Estimates only: a machine-learned model predicted what each named method would give, and no value below is a calculation or measurement. Some random noise has been added.

Here the work of separation (relaxed separated slabs minus the joined interface, per unit area, with the impurity on its preferred side) for the Mo(110)-on-Si-ended CoSi(111) (FeSi structure) interface carrying an amount of H equivalent to 0.79 ML (remark: not checked against measurements) is given by ML-estimated r2SCAN as about 2.3 J/m².
With the ML-estimated r2SCAN functional, the relaxed interfacial work of separation for an interface holding Ti at an areal density of 10.9 nm^-2 between RuAl(110) and MoC(10-10) (tungsten carbide structure) (remark: not checked against measurements) works out to 4.3 J/m2.
In the case of the Ag(001)/corundum-type In2O3(0001) interface with 11.5 atoms/nm² of Cl (remark: this method failed a lab check: a work of adhesion's change between two substrates), the relaxed film-substrate work of separation from ML-estimated r2SCAN+rVV10 is 0.5 J/m2.
The ML-estimated r2SCAN+rVV10 functional places the relaxed separation energy per unit area for the interface between Sb(0001) and AlN(11-20) (wurtzite structure) containing Cl at a coverage of 1.14 ML (remark: this method failed its lab check) at about 0.6 J/m2.
ML-estimated r2SCAN+rVV10 | Ag(111) on rock salt-type TiN(110) with C at an areal density of 7.9 nm^-2 where the two meet (remark: this method has passed no lab check, and failed one on pairs that react) | relaxed interfacial work of separation | 1.7 J/m²
The short answer is that the ML-estimated r2SCAN+rVV10 relaxed adhesion energy (work per area to split the interface, minimized over which surface keeps the impurity) for TiN(001) bonded to BaO-ended BaTiO3(001) (cubic perovskite structure) with a sheet density of 8.8e14 H atoms per cm² in between (remark: this method failed a lab check: a work of adhesion's change between two substrates) is 0.4 J/m2.
The ML-estimated r2SCAN+rVV10 functional places the relaxed work of adhesion for the interface between TiAl(101) and baddeleyite-type HfO2(-111) containing Cl at 2/3 monolayer coverage (remark: this method failed a lab check: a work of adhesion's change between two substrates) at 0.27 J/m².
Checked the ML-estimated r2SCAN impurity-modified work of separation for an interface holding a sheet density of 2.3e14 Cr atoms per cm² between Ru(0001) and Ti-ended tetragonal perovskite-type PbTiO3(100) (remark: not checked against measurements) and got 1.47 J/m2.
For reference, the ML-estimated r2SCAN+rVV10 impurity-modified work of separation for a layer of Ni(001) on a substrate of ZrO2(-111) (baddeleyite structure) with 6.8 S atoms per square nanometre sandwiched between them (remark: this method failed a lab check: a work of adhesion's change between two substrates) is about 0.62 J/m2.
The relaxed work of separation that ML-estimated r2SCAN assigns to WSi2(101) (molybdenum disilicide structure) coated with W(110), with a sheet density of 1.2e15 C atoms per cm² at the boundary (remark: not checked against measurements) is about 2.6 J/m².
We consider Mo(110) on rock salt-type NbC(001) with an amount of Al equivalent to 1/4 ML between them (remark: this method has passed no lab check, and failed one on pairs that react), for which the ML-estimated r2SCAN+rVV10 relaxed work of separation is 2.7 J/m2.
Question: For the interface between Os(0001) and Co2Si-type Ni2Si(210) containing 5.6 Zr atoms per square nanometre (remark: not checked against measurements), what is the work of separation (relaxed, with the impurity staying on whichever surface gives the lower energy) in ML-estimated r2SCAN? Answer: 3.16 J/m2.
Our ML-estimated r2SCAN+rVV10 estimate of the work of separation (relaxed, with the impurity staying on whichever surface gives the lower energy) for C-ended ζ-Fe2N-type W2C(110) covered first with N at an areal density of 5.0 nm^-2 and then with TiN(001) (remark: this method has passed no lab check, and failed one on pairs that react) is 1.5 J/m².
The ML-estimated r2SCAN functional places the interfacial work of separation (both surfaces relaxed, impurity retained by the one that binds it more strongly) for Pt(111)/CuAl2-type Ni2B(101) with F at 6.3 atoms per nm² between film and substrate (remark: not checked against measurements) at about 0.56 J/m2.
The entry for the Co(0001)/La2O3(0001) (A-type sesquioxide structure) interface after the addition of 7.5 atoms of P per square nanometre (remark: this method failed a lab check: a work of adhesion's change between two substrates) records the ML-estimated r2SCAN+rVV10 interfacial work of separation (both surfaces relaxed, impurity retained by the one that binds it more strongly) as 0.62 J/m2.
Based on ML-estimated r2SCAN, the relaxed work of separation for the interface between Sn(100) and Ta-ended Ta2N(0001) (ε-Fe2N structure) containing 8.3 atoms/nm² of Si (remark: not checked against measurements) is estimated at 1.2 J/m².
This section concerns the Ag(111)/PtCoO2(01-12) (delafossite structure) junction incorporating 2.3e14 B atoms per square centimetre (remark: this method has passed no lab check, and failed one on pairs that react), whose interfacial work of separation (both surfaces relaxed, impurity retained by the one that binds it more strongly) in ML-estimated r2SCAN+rVV10 is 1.25 J/m².
